Surrogate-model predictions

Within ML-predicted HSE06, Ti on Zn's site next to Zr on Zn's site in wurtzite ZnO (space group P63mc) is found to have a complex binding energy with E_F at the conduction band's bottom of -0.34 eV.
Within ML-HSE06, I on N's site next to Na on Si's site in β-Si3N4 is found to have a binding energy (attraction positive) for I_N(+2) + Na_Si(-2) → I_N–Na_Si(0) of 3.82 eV.
The N_P-Cr_i pair in zinc-blende InP was studied in ML-estimated HSE06, where its binding energy with pair and constituents neutral equals 0.36 eV.
Within ML-HSE06, a carbon atom occupying an oxygen site paired with a niobium atom occupying a hafnium site in HfO2 (space group Pca21) is found to have a binding energy, neutral complex from neutral partners of 2.04 eV.
Within estimated HSE06, a nearest-neighbor pair of a Li atom at an interstitial site and Ta on the Sn site in rutile SnO2 (space group P42/mnm) is found to have a binding energy (positive if they attract) (Ta_Sn(+1) + Li_i(+1) → Ta_Sn–Li_i(+2)) of -0.31 eV.
A Ta atom occupying a Mo site next to substitutional Ta on the Mo sublattice in bulk 2H-MoS2 was studied in surrogate HSE06, where its Fermi-level-dependent binding energy at the valence band's top equals -0.18 eV.
Al on Ga's site next to Ge on In's site in InGaZnO4 (space group P2/m) (an ordered alloy) was studied in surrogate HSE06, where its binding energy of the +1 complex equals -0.02 eV.
Within ML-estimated HSE06, the first-neighbour pair formed by Ag on the Si sublattice and one Ga atom in place of a host Si atom in silicon is found to have an association energy for Ag_Si(+1) + Ga_Si(-1) + h⁺ → Ag_Si–Ga_Si(+1) of 1.28 eV.